{"formula": "monoclinic Ac(SO₄)(OH)", "sg": "P2₁/c", "case": "T = 300 K", "xc": "ML-r²SCAN", "κL (isotopically pure) [W/(m·K)]": 1.66}
{"formula": "cubic MgSr₃Te₄", "sg": "P4̄3m", "case": "Sr and Mg on each other's sites, charge: 0", "xc": "ML-r2SCAN+rVV10", "formation energy of a close antisite pair [eV]": 0.95}
{"formula": "orthorhombic Ca₃PdS", "sg": "Pnma", "case": "point defect Vac_S[0], sulfur-rich environment", "xc": "ML-r²SCAN", "formation energy [eV]": 4.91}
{"formula": "SrCa5Cd2O8", "sg": "Cmmm", "case": "interstitial Sr", "xc": "ML-HSE06", "remark": "further charges may be stable", "(+1/0) thermodynamic transition level above the valence band edge [eV]": 3.64}
{"formula": "monoclinic SrPd₂Ga₂", "sg": "P2₁/m", "xc": "ML-r2SCAN+rVV10", "estimated band-gap energy [eV]": 0.00}
{"formula": "cubic RbBr", "sg": "Fm3̄m", "xc": "ML-HSE06", "estimated band-gap energy [eV]": 5.52}
{"formula": "tetragonal ZnSbP", "sg": "P4₁", "case": "point defect P_Zn", "xc": "ML-HSE06", "remark": "further charges may be stable", "(+1/0) thermodynamic transition level above the valence band edge [eV]": 0.71}
{"formula": "hexagonal TmCuSn", "sg": "P6₃/mmc", "xc": "ML-r²SCAN", "remark": "4f levels left out", "estimated band-gap energy [eV]": 0.00}
{"formula": "hexagonal TaTi₄AlGe₂N₉", "sg": "P6₃/mmc", "xc": "ML-r²SCAN", "bulk modulus B [GPa]": 139}
{"formula": "Pm-3n W(111) on I4/mmm Na3PaF8(001)", "xc": "ML-r2SCAN+rVV10 with HSE06 band edges", "remark": "this method failed a lab check", "Schottky barrier Φn [eV]": 0.68}
{"formula": "Y31Th29O", "sg": "P1", "case": "(001) surface", "xc": "an ML model of the study of adsorption in HSE06+D4 (starting from r2SCAN's structures)", "ΔE_ads of H (HSE06-D4) [eV]": -1.14}
{"formula": "trigonal TmMg₂Al₃ReIr", "sg": "P3m1", "xc": "ML-r²SCAN", "formation energy per atom [eV atom⁻¹]": -0.45}
{"formula": "trigonal CoIn₂Te₄", "sg": "P3̄m1", "xc": "ML-r²SCAN", "shear modulus of elasticity [GPa]": 11.9}
{"formula": "hexagonal SrRu₂Sn", "sg": "P6₃/mmc", "xc": "ML-r²SCAN", "estimated band-gap energy [eV]": 0.00}
{"formula": "monoclinic AlNbO₄", "sg": "C2/m", "case": "point defect Cu_Al", "xc": "an ML model of the study of a defect (r2SCAN, against HSE06's band edges)", "remark": "further charges may be stable", "E_f(defect) at EF = (EV + EC)/2 for the most favorable chemical potentials [eV]": 1.12}
{"formula": "monoclinic Sr₃MgPO₆", "sg": "C2/c", "xc": "ML-r2SCAN+U and HSE06", "static k value": 12.3}
{"formula": "(101̄4)-oriented rhombohedral C₁₂H₁₈S₆ surface", "sg": "R3̄", "xc": "ML-r2SCAN+rVV10", "ionization potential (IP) [eV]": 5.32}
{"formula": "interface of Al₀.₅₆₂₅Ga₀.₄₃₇₅As₀.₉₃₇₅Sb₀.₀₆₂₅ with In₀.₂₅Ga₀.₇₅As₀.₂₅P₀.₇₅ on a (001) AlP₀.₇₅Sb₀.₂₅ substrate", "xc": "ML-HSE06+SOC", "remark": "this method failed a lab check", "valence-band offset (Al₀.₅₆₂₅Ga₀.₄₃₇₅As₀.₉₃₇₅Sb₀.₀₆₂₅ minus In₀.₂₅Ga₀.₇₅As₀.₂₅P₀.₇₅) [eV]": 0.14}
{"formula": "rhombohedral ZnRhGaO₄", "sg": "R3m", "xc": "ML-r²SCAN", "remark": "without LO-TO splitting", "highest phonon wavenumber at q = 0 (without LO–TO splitting) [cm^-1]": 662}
{"formula": "amorphous (P₂O₅)₀.₅₃(Ta₂O₅)₀.₄₇", "xc": "ML-r2SCAN+rVV10", "remark": "a learned potential made the glass", "density [g/cm3]": 4.88}
{"formula": "tetragonal SrSO₄", "sg": "I4₁/amd", "xc": "ML-r²SCAN", "formation energy per atom [eV atom⁻¹]": -2.42}
{"formula": "orthorhombic Ac₅Pt₂Bi", "sg": "Cmmm", "xc": "ML-r²SCAN", "plasma energy ħω_p [eV]": 2.28}
{"formula": "Sr0.5Pb0.5HfO3/BiAl0.25Sc0.75O3 on AgTaO3(001)", "xc": "an ML model of a dielectric-dependent hybrid+SOC", "remark": "this method failed a lab check", "valence-band offset (Sr₀.₅Pb₀.₅HfO₃ minus BiAl₀.₂₅Sc₀.₇₅O₃) [eV]": 0.02}
{"formula": "amorphous (SiO₂)₀.₈₂₄(Sc₂O₃)₀.₁₇₆", "xc": "ML-HSE06", "remark": "a learned potential made the glass", "estimated energy gap including band tails [eV]": 5.64}